# Predictions of a model fitted to DFT for real and hypothetical materials

[ML-DFT-r2SCAN] BiRhWO6 (P3): electron effective mass = 1.3 m_e
[ML-r2SCAN+rVV10] monolayer MoS2 on In(001): unrelaxed work of separation = 0.4 J/m²
[ML-r2SCAN+U] O₄SnV(40-3) (C2/m, #12), from the bulk band edges: ionization potential = 6.4 eV
[ML-DFT-r2SCAN] U13Al6GeWC2 (Im-3): plasma frequency = 1.7 eV
[ML-r2SCAN with HSE06 band edges] Y3Bi2B5O15 (C2/c), O vacancy (remark: further charges may be stable): transition level above valence band (0/-1) = 4.3 eV
[ML-HSE06 with spin–orbit coupling] interface of GaSb with In₀.₁₈₇₅Al₀.₈₁₂₅As₀.₂₅Sb₀.₇₅ on a (110) In₀.₃₇₅Al₀.₆₂₅Sb substrate (remark: this method failed a lab check): electron barrier from the first layer into the second = 0.6 eV
[an ML model of a learned potential] glassy Ga₃₂As₇Se₆₁: density = 4.5 g/cm³
[ML-r2SCAN+rVV10] S₄SiTh (I4₁/amd, #141) (remark: without LO-TO splitting): highest zone-center phonon = 574 cm-1